These calculated values have been blurred a little, so none is exact

| crystal | symmetry | case | functional | remark | result |
|---|---|---|---|---|---|
| bixbyite In2O3 | Ia-3 | one O atom in an interstitial position immediately neighbouring a single Hf atom replacing In | approximate HSE06 | - | +1/-1 thermodynamic level (from VBM) 2.28 eV |
| α-quartz SiO2 | - | S_O substitution beside substitutional C on the Si sublattice | approximate HSE06 | C_Si–S_O(-2) can rearrange into a lower defect; some electrons of C_Si–S_O(-2) may be the host's own; C_Si–S_O can rearrange into a lower defect; the host may rearrange around C_Si–S_O(-2) | -1/-2 level relative to the VBM 7.08 eV |
| beta-Si3N4 | P63/m | Hf on Si's site next to P on Si's site | approximate HSE06 | some electrons of Hf_Si–P_Si(-5) may be the host's own; Hf_Si–P_Si(-5) may not be converged | transition level above valence band (-3/-5) 5.48 eV |
| CaF2 | Fm-3m | La on Ca's site next to a vacancy of Ca | approximate HSE06 | the host may rearrange around La_Ca–v_Ca(+2); a lower state of La_Ca–v_Ca(+2) may be missing; the host may rearrange around La_Ca–v_Ca(+1) | thermodynamic charge transition level (+2/+1) from the valence band 0.31 eV |
| InGaZnO4 | P2/m | Zn in place of one Ga atom next to the Ga vacancy, an ordered alloy | approximate HSE06 | Zn_Ga–v_Ga(+1) can rearrange into a lower defect; the host may rearrange around Zn_Ga–v_Ga(+1); the host may rearrange around Zn_Ga–v_Ga(0) | E(+1/0) − E_VBM 0.78 eV |
| monoclinic ZrO2 | - | Ge_Zr substitutional defect and a single Si atom replacing Zr on neighbouring sites | approximate HSE06 | - | +1/0 level, VBM-referenced 0.74 eV |
| Hf0.5Zr0.5O2 in hafnia's polar orthorhombic form, with Hf and Zr in alternate (001) planes | - | La substituting for Zr next to a Si_Hf substitution | approximate HSE06 | the host may rearrange around La_Zr–Si_Hf(+1) | +1/0 ionization level above the VBM 0.95 eV |
| monoclinic HfO2 | P21/c | C_O-N_O complex | approximate HSE06 | C_O–N_O(+7) may not be converged; the host may rearrange around C_O–N_O(+5); a level of C_O–N_O may be missing | ε(+7/+5) above the valence band maximum 0.19 eV |